These calculated values have been blurred a little, so none is exact

## 4H-silicon carbide, Si$_{C}$–C$_{i}$
approximate hybrid DFT (HSE06) results
remark: Si_C–C_i(+2) has rearranged away from the named sites
pairing energy (positive if bound) for (Si$_{C}$–C$_{i}$)$^{2+}$ from Si$_{C}^{0}$ + C$_{i}^{2+}$: 3.13 eV